Surrogate-model predictions

Formula  Theory  Remark  Work of separation [J/m²]
P213 RhSi(110) on Fm-3m TaN(100)  ML-predicted r2SCAN+rVV10  -  2.37
Ag2O3(110) (Fdd2) on a CaCO3(0001) (R-3c) substrate  ML-predicted r2SCAN+rVV10  -  1.19
TiIr3(110) (Pm-3m) on a Zr3Ge(100) (P4_2/n) substrate  ML-predicted r2SCAN+rVV10  -  5.54
NiAl(110) on top of PbWO4(101) (scheelite type)  ML-predicted r2SCAN+rVV10  this method failed a lab check: a work of adhesion's change between two substrates  0.7
Ti3Al(20-21) (P6_3/mmc) on a CaTiSiO5(100) (P2_1/c) substrate  ML-predicted r2SCAN+rVV10  this method failed a lab check: work of separation  2.06
NbRh3(100) (Pm-3m) on a Cu2ZnSnS4(100) (I-4) substrate  ML-predicted r2SCAN+rVV10  this method failed a lab check: work of separation  2.91
As(0001) (R-3m) on a K2PdCl6(111) (Fm-3m) substrate  ML-predicted r2SCAN+rVV10  this method failed a lab check: work of separation  0.35
Ti2O3(01-12) (R-3c) on a TaSb2(20-1) (C2/m) substrate  ML-predicted r2SCAN+rVV10  -  1.42
Mg(0001) (P6_3/mmc) on a LiTl(100) (Pm-3m) substrate  ML-predicted r2SCAN+rVV10  -  1.14
Ir3Si4(100) (Pnma) on an Ag(111) (Fm-3m) substrate  ML-predicted r2SCAN+rVV10  -  2.22
PtTe2(0001) (P-3m1) on a Bi2Ir2O7(111) (Fd-3m) substrate  ML-predicted r2SCAN+rVV10  -  0.99
HoTl(111) (Pm-3m) on a VRh3(111) (Pm-3m) substrate  ML-predicted r2SCAN+rVV10  -  3.43
SrN2O6(111) (Pa-3) on a GdGaO3(110) (Pnma) substrate  ML-predicted r2SCAN+rVV10  -  1.04
ZrPtGe(100) (Pnma) on a KZnF3(110) (Pm-3m) substrate  ML-predicted r2SCAN+rVV10  this method failed a lab check: work of separation  2.13
TaB(111) (Cmcm) on a SrBr2(110) (P4/n) substrate  ML-predicted r2SCAN+rVV10  this method failed a lab check: work of separation  0.84
Ni2Si(001) (Pnma) on a La(111) (Fm-3m) substrate  ML-predicted r2SCAN+rVV10  -  3.32
Pm-3m TmTl(111) on Pm-3m YPd3(111)  ML-predicted r2SCAN+rVV10  -  2.6
TaO2(110) (P4_2/mnm) on a HfH2(101) (I4/mmm) substrate  ML-predicted r2SCAN+rVV10  -  1.9
Pnma NiGe(001) on P6/mmm ZrB2(0001)  ML-predicted r2SCAN+rVV10  -  3.85
V3B4(001) (Immm) on a LiNbO2(0001) (P6_3/mmc) substrate  ML-predicted r2SCAN+rVV10  this method failed a lab check: work of separation  0.76
Ca(111) (Fm-3m) on an Os(0001) (P6_3/mmc) substrate  ML-predicted r2SCAN+rVV10  -  2.82
Ag(001) on top of LaOCl(001) (matlockite type)  ML-predicted r2SCAN+rVV10  this method failed a lab check: a work of adhesion's change between two substrates  0.46
CoSi(110) (P2_13) on a MnIr(110) (P4/mmm) substrate  ML-predicted r2SCAN+rVV10  -  3.99
Pbam Ru5Si3(010) on Pnnm Ti2Se(010)  ML-predicted r2SCAN+rVV10  -  4.13
Pbcn CaB2O4(001) on C2/m SrBi2O4(100)  ML-predicted r2SCAN+rVV10  -  0.31
ZnSe(110) (F-43m) on a BaTe2(112) (I4/mcm) substrate  ML-predicted r2SCAN+rVV10  -  0.5
P63/mmc Ta2AlC(0001) on Fm-3m CdF2(111)  ML-predicted r2SCAN+rVV10  this method failed a lab check: work of separation  2.08
Pmn21 Ag3PS4(100) on Pn-3m Ag2O(110)  ML-predicted r2SCAN+rVV10  -  1.02
P63/mmc MoTe2(0001) on F-43m TiPtGe(100)  ML-predicted r2SCAN+rVV10  -  0.82
RuAl(100) (Pm-3m) on a Li3TaO4(001) (C2/c) substrate  ML-predicted r2SCAN+rVV10  this method failed a lab check: work of separation  2.72
R-3m NaLuS2(10-14) on Cmc21 Bi2GeO5(100)  ML-predicted r2SCAN+rVV10  -  1.12
Pt(111) on NiSi(210) (MnP structure)  ML-predicted r2SCAN+rVV10  this method has passed no lab check, and failed one on pairs that react  3.96